Surrogate-model predictions for possibly hypothetical materials (not simulated directly):

Task: estimate the ML-HSE06 result for an Y_Ca center in ordered Ba1.5Ca0.5Si in Ibam, #72 (remark: further charges may be stable).
Answer: transition level above valence band (+1/0) 0.32 eV